Machine-learning estimates, not calculations

compound & symmetry & case & method & remark & result \\
\hline
wurtzite GaN & P63mc & Cl on N's site next to Ge on Ga's site & surrogate DFT-HSE06 & shallow levels aren't counted & transition level ε(+3/+1) measured from the VBM 2.09 eV \\
wurtzite aluminium nitride & P6₃mc & diffusion of interstitial Mo, triply positive & surrogate DFT-HSE06 & - & migration barrier 2.25 eV \\
bixbyite indium sesquioxide & Ia3̄ & S–Hf defect pair (S_O–Hf_In) & ML-estimated DFT-HSE06 & shallow levels aren't counted & transition level ε(+3/+1) measured from the VBM 1.25 eV \\
rutile germanium oxide & P4₂/mnm & Cd–Al defect pair (Cd_Ge–Al_Ge) & surrogate DFT-HSE06 & - & binding energy of the complex (> 0 is attractive) for Al_Ge[0] + Cd_Ge[+1] ⇌ (Al_Ge–Cd_Ge)[+1] 0.64 eV \\
zinc-blende SiGe & F4̄3m & Mg–Ag defect pair (Mg_Si–Ag_Si), ordered mixed crystal & surrogate DFT-HSE06 & - & binding energy of the complex (> 0 is attractive) for neutral defects 0.42 eV \\
anatase (titania) & - & Cu–Mg defect pair (Cuᵢ–Mg_Ti) & ML-estimated DFT-HSE06 & shallow levels aren't counted & transition level ε(+2/0) measured from the VBM 0.94 eV \\
HfO2 & Pca21 & Lu on Hf's site next to S on O's site & ML-DFT-HSE06 & - & binding energy of the complex (> 0 is attractive) for Lu_Hf[−1] + S_O[+4] ⇌ (Lu_Hf–S_O)[+3] 0.97 eV \\
cuprite dicopper oxide & - & Ni–Na defect pair (Niᵢ–Naᵢ) & ML-DFT-HSE06 & - & binding energy of the complex (> 0 is attractive) for Fermi level at the valence band maximum -0.64 eV \\